# Estimates from a network trained on simulations for known or invented materials (not calculations)

Compound  Method  Remark  n-type Schottky barrier [eV]
MgAg(100) [Pm-3m]/CdSe(11-20) [P63mc] interface  ML-r²SCAN+rVV10 with HSE06 band edges  this method failed a lab check  -0.1
CoGa(110) [Pm-3m]/Zn2SnO4(010) [Imma] [spinel (110)] interface  ML-r²SCAN+rVV10 with HSE06 band edges  this method failed a lab check  0.4
P-3m1 Ta2C(0001) on F-43m InAs(110)  ML-r²SCAN+rVV10 with HSE06 band edges  this method failed a lab check  -0.5
Zr3Al3C5(0001) [P63/mmc]/LiO(0001) [P63/mmc] interface  ML-r²SCAN+rVV10 with HSE06 band edges  this method failed a lab check  2.8
MgAg(110) [Pm-3m]/Au2O3(110) [Fdd2] interface  ML-r²SCAN+rVV10 with HSE06 band edges  this method failed a lab check  1.1
TaC(100) [Fm-3m]/PbF4(001) [I4/mmm] interface  ML-r²SCAN+rVV10 with HSE06 band edges  this method failed a lab check  0.0
Fm-3m Pd(111) on R-3m NaScO2(10-14)  ML-r²SCAN+rVV10 with HSE06 band edges  this method failed a lab check  3.1
CoSi2(111) [Fm-3m]/GdTaO4(010) [P2/c] interface  ML-r²SCAN+rVV10 with HSE06 band edges  this method failed a lab check; 4f levels left out  0.8
Pd3Sn(100) [Pm-3m]/MgB9N(0001) [R-3m] interface  ML-r²SCAN+rVV10 with HSE06 band edges  this method failed a lab check  1.3
IrGe(101) [Pnma]/BaS(100) [Fm-3m] interface  ML-r²SCAN+rVV10 with HSE06 band edges  this method failed a lab check  0.9
V3Ge(100) [Pm-3n]/GeTe(11-20) [R3m] interface  ML-r²SCAN+rVV10 with HSE06 band edges  this method failed a lab check  0.6
P63/mmc Co(0001) on Fm-3m BaF2(110)  ML-r²SCAN+rVV10 with HSE06 band edges  this method failed a lab check  3.1